Throughout this document, values are a machine-learned model's estimates of what the named functional would produce, not calculations or measurements. Some random noise has been added.

The ML-HSE06 complex binding energy (sum of the two neutral formation energies minus that of the neutral pair) for a single H interstitial and the Ta interstitial on neighbouring sites in ZnSe (F-43m) is 2.3 eV.
According to ML-r2SCAN+rVV10, the work of adhesion (energy per area to part the interface into relaxed surfaces, leaving the impurity where the energy is lower) for the Zr(0001)/bixbyite-type Sc2O3(110) boundary decorated with 2.2 S atoms per square nanometre (remark: this method failed a lab check: a work of adhesion's change between two substrates) equals about 1.8 J/m².
Next is one Mg atom in place of a host Ge atom at the interface that Ge(001) forms with TiB2 (AlB2 type) (remark: an idealized interface), where ML-r2SCAN puts the interface segregation energy (referenced to the dopant inside the semiconductor, negative if the best interface site attracts it) at -1.81 eV.
The table lists the ML-r2SCAN best-site segregation energy for the Mo_i defect at the interface that Si(001) forms with Zr3In (remark: an idealized interface) as -2.4 eV.
With ML-HSE06, the defect-pair binding energy for the N-on-S substitution in the first coordination shell of Cr at an interstitial site in bulk 2H-MoS2 (remark: all defects neutral) is 2.09 eV.
Checked the ML-HSE06 neutral binding energy (referenced to the two isolated neutral defects, positive if pairing is favoured) for a single Ta interstitial next to a single Ta atom replacing Si in SiGe (F-43m) and got 1.82 eV.
Property: pairing energy (isolated neutral defects minus neutral pair, positive if bound); system: the C-on-Si substitution and a single Mo interstitial on neighbouring sites in Si (Fd-3m); ML-HSE06 value: 0.1 eV.
For the Pd_i defect at the boundary between SiGe(001) and a film of ScPt (remark: an idealized interface), the segregation energy (dopant energy at the best interface site minus that inside the semiconductor) at the ML-r2SCAN level of theory is about -1.61 eV.
Here the minimum segregation energy (interface minus semiconductor interior, at the most favourable site) for an interface between Rh and Ge(001) containing one Al atom in place of a host Ge atom (remark: an idealized interface) is given by ML-r2SCAN as about -1.1 eV.
For a system consisting of the Co(0001)/CaF2(111) (fluorite structure) junction incorporating 1/3 ML of Si (remark: not checked against measurements), the ML-r2SCAN relaxed work of separation is 0.4 J/m2.
In the case of substitutional Te on the Si site at the buried interface of BaGe-covered Si(001) (remark: an idealized interface), the interface segregation energy from ML-r2SCAN is -2.4 eV.
Q: What is the ML-HSE06 cumulative binding energy for a vacancy with one Be and two Se on neighbouring lattice sites in Ge (remark: all defects neutral)? A: about 5.3 eV.
The impurity-modified work of separation for an overlayer of Ag(001) on Ti2N(101) (anti-rutile structure) with 8.2 C atoms per square nanometre at the buried interface (remark: this method has passed no lab check, and failed one on pairs that react), according to ML-r2SCAN+rVV10, is 1.5 J/m2.
In this work, the total binding energy for the vacancy-centred AsTe2V cluster in silicon (remark: all defects neutral) at the ML-HSE06 level is 7.4 eV.
Question: For the Au interstitial next to Pd substituting for Si in Si, what is the neutral binding energy (referenced to the two isolated neutral defects, positive if pairing is favoured) in ML-HSE06? Answer: 2.5 eV.
At the ML-r2SCAN level, the interface segregation energy (referenced to the dopant inside the semiconductor, negative if the best interface site attracts it) for the Nb_i defect in the interfacial region of ScGe (CrB type)/Ge(111) (remark: an idealized interface) is -2.5 eV.
